Machine-learning estimates, not calculations

a MnPt(001) [P4/mmm]/YPt2(100) [Fd-3m] stack was studied in ML-estimated r2SCAN+rVV10, where its work per unit area to separate the interface into two free surfaces equals 3.82 J/m².
a Mg(0001) [P6_3/mmc]/GdSb(100) [Fm-3m] stack was studied in ML-estimated r2SCAN+rVV10, where its work per unit area to separate the interface into two free surfaces equals 1.2 J/m².
Within ML-estimated r2SCAN+rVV10, a MoB(001) [I4_1/amd]/BN(0001) [P6_3/mmc] stack (remark: this method failed a lab check: work of separation) is found to have a work per unit area to separate the interface into two free surfaces of 0.33 J/m².
Within ML-estimated r2SCAN+rVV10, a Cs(110) [Im-3m]/Ca2PI(0001) [R-3m] stack (remark: this method failed a lab check: work of separation) is found to have a work per unit area to separate the interface into two free surfaces of 0.29 J/m².
Fm-3m Ag(100) on I-42d CuBS2(110) was studied in ML-estimated r2SCAN+rVV10 (remark: this method failed a lab check: work of separation), where its work per unit area to separate the interface into two free surfaces equals 0.76 J/m².
Within ML-estimated r2SCAN+rVV10, an As2Te3(001) [C2/m]/PtS2(0001) [P-3m1] stack is found to have a work per unit area to separate the interface into two free surfaces of 0.28 J/m².
Within ML-estimated r2SCAN+rVV10, a TaNi3(001) [Pmmn]/AuBr(001) [P4_2/ncm] stack (remark: this method failed a lab check: work of separation) is found to have a work per unit area to separate the interface into two free surfaces of 0.91 J/m².
a Ti2C(110) [Fd-3m]/NbB2(10-11) [P6/mmm] stack was studied in ML-estimated r2SCAN+rVV10, where its work per unit area to separate the interface into two free surfaces equals 4.11 J/m².
a NbGa3(101) [I4/mmm]/Ta2C(10-10) [P-3m1] stack was studied in ML-estimated r2SCAN+rVV10, where its work per unit area to separate the interface into two free surfaces equals 4.68 J/m².
P21/m Pt6Si5(001) on Fddd RuAl2(001) was studied in ML-estimated r2SCAN+rVV10 (remark: this method failed a lab check: work of separation), where its work per unit area to separate the interface into two free surfaces equals 3.39 J/m².
a BaAgSb(0001) [P6_3/mmc]/Ba3P2O8(0001) [R-3m] stack was studied in ML-estimated r2SCAN+rVV10, where its work per unit area to separate the interface into two free surfaces equals 0.65 J/m².
a Pt2Si(112) [I4/mmm]/Zr3Si(110) [P4_2/n] stack was studied in ML-estimated r2SCAN+rVV10, where its work per unit area to separate the interface into two free surfaces equals 4.2 J/m².
Within ML-estimated r2SCAN+rVV10, a Pd2B(010) [Pnnm]/NbB2(0001) [P6/mmm] stack is found to have a work per unit area to separate the interface into two free surfaces of 4.39 J/m².
a Ti2O(0001) [P-3m1]/Ba4As2O(001) [I4/mmm] stack was studied in ML-estimated r2SCAN+rVV10 (remark: this method failed a lab check: work of separation), where its work per unit area to separate the interface into two free surfaces equals 1.49 J/m².
a HfSe2(0001) [P-3m1]/MoS2(0001) [R3m] stack was studied in ML-estimated r2SCAN+rVV10, where its work per unit area to separate the interface into two free surfaces equals 0.28 J/m².
a Nb2GaC(0001) [P6_3/mmc]/LaZn(111) [Pm-3m] stack was studied in ML-estimated r2SCAN+rVV10, where its work per unit area to separate the interface into two free surfaces equals 3.2 J/m².
a Ti2InN(10-10) [P6_3/mmc]/YGe(111) [Cmcm] stack was studied in ML-estimated r2SCAN+rVV10, where its work per unit area to separate the interface into two free surfaces equals 1.28 J/m².
a LuIr2(110) [Fd-3m]/TlAlF4(001) [P4/mmm] stack was studied in ML-estimated r2SCAN+rVV10 (remark: this method failed a lab check: work of separation), where its work per unit area to separate the interface into two free surfaces equals 0.78 J/m².
Within ML-estimated r2SCAN+rVV10, a Cu(100) [Fm-3m]/IrSi(011) [Pnma] stack is found to have a work per unit area to separate the interface into two free surfaces of 3.09 J/m².
Within ML-estimated r2SCAN+rVV10, P21/m Ir4Si5(001) on P63/m Ba4Ta2O9(0001) (remark: this method failed a lab check: work of separation) is found to have a work per unit area to separate the interface into two free surfaces of 1.07 J/m².
a SrSn(001) [Cmcm]/CaGa2As2(10-14) [R-3m] stack was studied in ML-estimated r2SCAN+rVV10 (remark: this method failed a lab check: work of separation), where its work per unit area to separate the interface into two free surfaces equals 0.8 J/m².
P21/m Pt6Si5(001) on I41md NbAs(101) was studied in ML-estimated r2SCAN+rVV10, where its work per unit area to separate the interface into two free surfaces equals 3.08 J/m².
Within ML-estimated r2SCAN+rVV10, Pm-3m ScPt3(110) on Pm-3m MgPd(110) is found to have a work per unit area to separate the interface into two free surfaces of 3.5 J/m².
Within ML-estimated r2SCAN+rVV10, a RuO2(100) [P4_2/mnm]/LaSn3(110) [Pm-3m] stack is found to have a work per unit area to separate the interface into two free surfaces of 2.39 J/m².
a TiRe(110) [Pm-3m]/AgInSe2(110) [I-42d] stack was studied in ML-estimated r2SCAN+rVV10 (remark: this method failed a lab check: work of separation), where its work per unit area to separate the interface into two free surfaces equals 2.43 J/m².
a Ta2N(11-2-1) [P-31m]/NdGaO3(110) [Pnma] stack was studied in ML-estimated r2SCAN+rVV10 (remark: this method failed a lab check: work of separation), where its work per unit area to separate the interface into two free surfaces equals 2.43 J/m².
Within ML-estimated r2SCAN+rVV10, a Cu3Al(001) [Pmmn]/Ga2Se3(010) [Cc] stack (remark: this method failed a lab check: work of separation) is found to have a work per unit area to separate the interface into two free surfaces of 1.07 J/m².
a Cr2AlC(0001) [P6_3/mmc]/Ni3Si(100) [Pm-3m] stack was studied in ML-estimated r2SCAN+rVV10, where its work per unit area to separate the interface into two free surfaces equals 5.7 J/m².
Pt3Sn(111) on KMgF3(110) (cubic perovskite structure) was studied in ML-estimated r2SCAN+rVV10 (remark: this method failed a lab check: a work of adhesion's change between two substrates), where its reversible work per unit area to separate the interface into two free surfaces equals 0.46 J/m².
a Ba2ZnBi2(010) [Ibam]/Zr3GeO8(001) [I-42m] stack was studied in ML-estimated r2SCAN+rVV10, where its work per unit area to separate the interface into two free surfaces equals 0.81 J/m².
Within ML-estimated r2SCAN+rVV10, Pd(001) deposited on TaN-terminated Ta2N(−12−11) (remark: this method has passed no lab check, and failed one on pairs that react) is found to have a reversible work per unit area to separate the interface into two free surfaces of 4.61 J/m².
Within ML-estimated r2SCAN+rVV10, a Ni2In3(0001) [P-3m1]/Sn2S3(101) [Pnma] stack (remark: this method failed a lab check: work of separation) is found to have a work per unit area to separate the interface into two free surfaces of 0.75 J/m².